Values estimated by a neural network (not calculations)

Q: What does ML-r2SCAN give for Va_N[0] in hexagonal NPZr2 in P6_3/mmc (N-rich conditions)?
A: The ΔE_f is 4.27 eV.

Task: estimate the ML-r2SCAN result for the (101) surface of Zn7BeIn8Ga8O32 in Fmm2.
Answer: E_surf 1.16 J m⁻²

Task: estimate the ML-r2SCAN+rVV10 with HSE06 band edges result for the monolayer h-BN/palladium (100) interface (remark: this method failed a lab check).
Answer: n-type Schottky barrier 2.88 eV

Task: estimate the ML-r2SCAN result for amorphous silicon magnesium oxide (Mg/(Si+Mg) = 0.27) (remark: a learned potential made the glass).
Answer: form. energy -2.91 eV/atom

Task: estimate the ML-PBEsol result for hexagonal Cr4GeInN2(20-21) in P-6m2.
Answer: E_surf 1.57 J m⁻²

Task: estimate the ML-r2SCAN+rVV10 with HSE06 band edges result for cubic barium oxide (100) on a trigonal tin diselenide (0001) substrate.
Answer: band offset VBM(BaO) − VBM(SnSe2) 0.37 eV

Task: estimate the ML-r2SCAN+rVV10 result for a cubic ZrRh3 (100)/orthorhombic dimolybdenum carbide (111) junction (remark: this method failed a lab check).
Answer: work per unit area to separate the interface into two free surfaces 4.79 J m⁻²

Task: estimate the ML-r2SCAN result for orthorhombic Ni4O9Ta2 in Pbcn.
Answer: conduction-band effective mass 6.5 mₑ

Q: What does ML-r2SCAN+rVV10 give for amorphous Ta43La22Ti20Zr15 oxide (remark: a learned potential made the glass)?
A: The energy of formation from the elements is -3.38 eV/atom.

Task: estimate the ML-r2SCAN+rVV10 result for the (010) surface of Na2CdSnTe4 in Pmn21.
Answer: ionization energy 4.95 eV

Q: What does ML-r2SCAN+rVV10 give for a cubic lanthanum hexaboride (111)/monoclinic bismuth oxide (010) junction (remark: this method failed a lab check)?
A: The work per unit area to separate the interface into two free surfaces is 0.84 J m⁻².

Q: What does ML-r2SCAN+rVV10 with HSE06 band edges give for fcc lead (100) on a cubic zinc selenide (110) substrate, lattice match 2 (remark: this method failed a lab check)?
A: The n-type Schottky barrier is 0.87 eV.

Q: What does ML-r2SCAN with HSE06's shift give for amorphous aluminum zirconium oxide (Zr/(Al+Zr) = 0.04) (remark: a learned potential made the glass; this method failed a lab check)?
A: The predicted band gap energy by the Tauc method is 5.70 eV.

Task: estimate the ML-r2SCAN result for a neutral C vacancy in C28H34 in P-1 (C-rich).
Answer: ΔE_f 0.13 eV

Q: What does ML-r2SCAN+rVV10 give for monoclinic As4BiS33Sb in Cm?
A: The static dielectric constant ε_0 is 7.1.

Q: What does ML-r2SCAN give for rhombohedral Ba7O17V4 in R-3m?
A: The high-frequency dielectric constant ε_∞ is 3.62.